Machine-learning estimates, not calculations

Q: What does ML-predicted r2SCAN+rVV10 give for the cubic LaMg₂ (111)/L21 Co₂MnSn (110) interface?
A: The work of separation is 2.5 J/m².

Q: What does ML-predicted r2SCAN+rVV10 give for the orthorhombic Ni₂Ge (101)/rhombohedral InGaZnO₄ (112̄0) interface (remark: this method failed a lab check: work of separation)?
A: The work of separation is 1.5 J/m².